Neural-network predictions (not first-principles results)

Pm-3m LaAlO3(110) on F-43m ZnSe(110); ML-r²SCAN+rVV10 with HSE06 band edges; hole barrier from the film into the substrate: -2.44 eV
TiO$_2$ (100) (P4$_2$/mnm)/SnSe (111) (Cmcm); ML-r²SCAN+rVV10 with HSE06 band edges; hole barrier from the film into the substrate: -3.15 eV
GeTe (110) (Fm-3m)/SrHfO$_3$ (010) (Pnma); ML-r²SCAN+rVV10 with HSE06 band edges; hole barrier from the film into the substrate: 3.50 eV
CsICl$_2$ (01-12) (R-3m)/CaGeN$_2$ (110) (I-42d); ML-r²SCAN+rVV10 with HSE06 band edges; hole barrier from the film into the substrate: -1.02 eV
Pm-3m SrTiO3(100) on Fm-3m LiBr(100); ML-r²SCAN+rVV10 with HSE06 band edges; hole barrier from the film into the substrate: -0.95 eV
GaSe (0001) (P-6m2)/KZnF$_3$ (100) (Pm-3m); ML-r²SCAN+rVV10 with HSE06 band edges; hole barrier from the film into the substrate: 2.31 eV
K$_3$As (10-10) (P6$_3$/mmc)/CaGa$_2$P$_2$ (10-14) (R-3m), lattice match 2; ML-r²SCAN+rVV10 with HSE06 band edges; hole barrier from the film into the substrate: -0.83 eV
CuGaSe$_2$ (110) (I-42d)/Rb$_2$O (110) (Fm-3m), lattice match 2; ML-r²SCAN+rVV10 with HSE06 band edges; hole barrier from the film into the substrate: 0.04 eV
I-4 InPS4(100) on Fm-3m GeTe(100); ML-r²SCAN+rVV10 with HSE06 band edges; hole barrier from the film into the substrate: -2.52 eV
P-3m1 Ag2BaS2(0001) on Pnma YScO3(001), fit 2; ML-r²SCAN+rVV10 with HSE06 band edges; hole barrier from the film into the substrate: 0.90 eV
ScAlN$_2$ (010) (Pmc2$_1$) [wurtzite (10-10)]/Sb$_2$S$_3$ (100) (Pnma); ML-r²SCAN+rVV10 with HSE06 band edges; hole barrier from the film into the substrate: -0.62 eV
AlInP$_2$ (112) (P-4m2) [zincblende (110)]/ZrO$_2$ (001) (P4$_2$/nmc); ML-r²SCAN+rVV10 with HSE06 band edges; hole barrier from the film into the substrate: 3.49 eV